Crystal	Symmetry	Method	Predicted energy gap [eV]
Th3MgNi3Rh9C2	Fm-3m	ML-r2SCAN	0.00
Ba2Zn2InCuP4	R3m	ML-r²SCAN+rVV10	0.08
Pt47Ga16Sn	Fmm2	ML-r2SCAN	0.00
BAsO3	R-3	ML-r²SCAN+rVV10	4.55